A fitted model's guesses for possibly hypothetical materials (not first-principles results)

We ran ML-r2SCAN+rVV10 on Li3AmS3 (space group No. 148) (remark: without LO-TO splitting) and found that its highest Γ-point phonon frequency is 392 cm-1. When CsMoF4 (space group P21/c) is calculated with ML-r2SCAN+U (remark: without LO-TO splitting), the highest Γ-point phonon frequency is 573 cm-1. When RbScGeS3 (space group No. 11) is calculated with ML-r2SCAN+rVV10 (remark: without LO-TO splitting), the highest Γ-point phonon frequency is 360 cm-1. We ran ML-r2SCAN on Sn2SeO5 (space group No. 15) (remark: without LO-TO splitting) and found that its highest Γ-point phonon frequency is 804 cm-1. When Rb2MnH5 (space group No. 123) is calculated with ML-r2SCAN (remark: without LO-TO splitting), the highest Γ-point phonon frequency is 1529 cm-1. We ran ML-r2SCAN on N6As (space group No. 166) (remark: without LO-TO splitting) and found that its highest Γ-point phonon frequency is 2421 cm-1. We ran ML-r2SCAN on TlH2PO3 (space group P-62c) (remark: without LO-TO splitting) and found that its highest Γ-point phonon frequency is 2802 cm-1. We ran ML-r2SCAN on Hf4Cu2GeMoS4 (space group No. 146) (remark: without LO-TO splitting) and found that its highest Γ-point phonon frequency is 352 cm-1. We ran ML-r2SCAN+U on CsMn2As2O7Cl (space group No. 29) (remark: without LO-TO splitting) and found that its highest Γ-point phonon frequency is 914 cm-1. When NiMo3O10 (space group No. 2) is calculated with ML-r2SCAN+U (remark: without LO-TO splitting), the highest Γ-point phonon frequency is 983 cm-1. When Ta2Ni21B6 (space group Fm-3m) is calculated with ML-r2SCAN (remark: without LO-TO splitting), the highest Γ-point phonon frequency is 569 cm-1. When SmAsO3 (space group No. 62) is calculated with ML-r2SCAN+U (remark: without LO-TO splitting), the highest Γ-point phonon frequency is 723 cm-1. When Mn5Ta4O15 (space group P4/n) is calculated with ML-r2SCAN (remark: without LO-TO splitting), the highest Γ-point phonon frequency is 859 cm-1. When HfPtNb2O6N2 (space group P-1) is calculated with ML-r2SCAN (remark: without LO-TO splitting), the highest Γ-point phonon frequency is 883 cm-1. We ran ML-HSE06 on Ba4Al6O12Se (space group No. 14) (remark: without LO-TO splitting) and found that its highest Γ-point phonon frequency is 938 cm-1. When NaPO2 (space group No. 194) is calculated with ML-r2SCANh (remark: without LO-TO splitting), the highest Γ-point phonon frequency is 1078 cm-1.